Estimated by a model fitted to DFT

Calculations on the scandium-vacancy pair (Sc_In–V_O) in InGaZnO4 (IGZO) (space group P2/m, no. 10) (compositionally ordered alloy) with ML-predicted HSE06 (remark: shallow levels aren't counted) yield a trap level E_t − E_v (0/2+) of 2.64 eV.
With estimated HSE06, we obtain for the scandium-manganese pair (Sc_Si–Mn_i) in 4H-silicon carbide (remark: shallow levels aren't counted) a trap level E_t − E_v (0/+) of 1.65 eV.
With ML-HSE06, we obtain for the nickel-silicon pair (Ni_La–Si_O) in rhombohedral lanthanum aluminum oxide a pair binding energy (> 0 is attractive) for (Ni_La–Si_O)^{•••} from Ni_La′ + Si_O^{••••} of 3.07 eV.
With ML-predicted HSE06, we obtain for the zinc-nitrogen pair (Zn_In–N_i) in cubic indium sesquioxide a pair binding energy (> 0 is attractive) for neutral defects of 2.3 eV.
With ML-predicted r2SCAN, we obtain for silicon-vacancy-assisted migration of silicon-site strontium in diamond-cubic silicon (2+ charge state) a migration barrier of 2.33 eV.
With ML-HSE06, we obtain for the boron-nitrogen pair (B_Hf–N_O) in HfZrO4 (HZO) (space group Pc, no. 7) (compositionally ordered alloy) (remark: shallow levels aren't counted) a trap level E_t − E_v (4-/2-) of 5.51 eV.
Calculations on Mn on Ga's site next to Te on N's site in wurtzite GaN (space group P63mc) with estimated HSE06 yield a pair binding energy (> 0 is attractive) for (Mn_Ga–Te_N)^{×} from Mn_Ga′ + Te_N^{•} of 1.02 eV.
Calculations on the aluminum-antimony pair (Al_Ce–Sb_Ce) in cubic cerium(IV) oxide with estimated HSE06 yield a pair binding energy (> 0 is attractive) for (Al_Ce–Sb_Ce)^{•} from Al_Ce^{×} + Sb_Ce^{•} of 0.39 eV.
With estimated r2SCAN, we obtain for Zr_i diffusion in bulk 2H-tungsten diselenide (neutral charge state) a migration barrier of 1.75 eV.
With ML-predicted HSE06, we obtain for the zirconium-vacancy pair (Zr_Mo–V_Mo) in 2H-molybdenum(IV) sulfide a pair binding energy (> 0 is attractive) for (Zr_Mo–V_Mo)′′′ from Zr_Mo′′ + V_Mo′ of -0.03 eV.
Calculations on the scandium-fluorine pair (Sc_Hf–F_i) in ferroelectric orthorhombic hafnium dioxide with ML-estimated HSE06 yield a pair binding energy (> 0 is attractive) for E_F at midgap of 0.03 eV.
With surrogate HSE06, we obtain for Hf on Si's site next to Li on Si's site in α-quartz SiO2 (space group P3221) a pair binding energy (> 0 is attractive) for (Hf_Si–Li_Si)^{×} from Hf_Si^{×} + Li_Si^{×} of 1.72 eV.
Calculations on Ru_i diffusion in monoclinic zirconium oxide (3+ charge state) with surrogate r2SCAN yield a migration barrier of 3.23 eV.
Calculations on oxygen-vacancy-assisted migration of oxygen-site chlorine in bixbyite yttrium(III) oxide (1+ charge state) with ML-predicted HSE06 yield a migration barrier of 2.95 eV.
With ML-predicted HSE06, we obtain for the iron-tellurium pair (Fe_Ga–Te_O) in monoclinic gallia a pair binding energy (> 0 is attractive) for (Fe_Ga–Te_O)′ from Fe_Ga′ + Te_O^{×} of 0.33 eV.
Calculations on the barium-hydrogen pair (Ba_Si–H_i) in beta-silicon nitride with ML-predicted HSE06 yield a pair binding energy (> 0 is attractive) for (Ba_Si–H_i)′′′ from Ba_Si′′ + H_i′ of -0.64 eV.
With ML-predicted HSE06, we obtain for Ti on W's site next to interstitial H in 2H-WS2 (space group P63/mmc) a pair binding energy (> 0 is attractive) for (Ti_W–H_i)′ from Ti_W′′ + H_i^{•} of 1.44 eV.
Calculations on the indium-fluorine pair (In_Ge–F_i) in argutite (germanium oxide) with estimated HSE06 yield a pair binding energy (> 0 is attractive) for E_F at midgap of -0.09 eV.
Calculations on a vacancy of Ti next to a vacancy of Ti in rutile TiO2 (space group P42/mnm) with ML-estimated HSE06 (remark: shallow levels aren't counted) yield a trap level E_t − E_v (8-/4-) of 1.4 eV.
Calculations on Pd migration by the interstitial mechanism in Al2O3 (space group R-3c) (corundum, charge +1) with ML-r2SCAN yield a migration barrier of 1.95 eV.
With ML-HSE06, we obtain for the chlorine-germanium pair (Cl_Te–Ge_Zn) in sphalerite zinc telluride a pair binding energy (> 0 is attractive) for (Cl_Te–Ge_Zn)^{•••} from Cl_Te^{•} + Ge_Zn^{••} of -0.67 eV.
With ML-HSE06, we obtain for the sodium-fluorine pair (Na_B–F_i) in hexagonal boron nitride (remark: shallow levels aren't counted) a trap level E_t − E_v (0/+) of 1.18 eV.
Calculations on nitrogen-vacancy-assisted migration of nitrogen-site niobium in rock salt titanium mononitride with ML-r2SCAN yield a migration barrier of 3.74 eV.
Calculations on B migration by the interstitial mechanism in GaSb (space group F-43m) (zinc-blende, charge 0) with ML-predicted r2SCAN yield a migration barrier of 0.66 eV.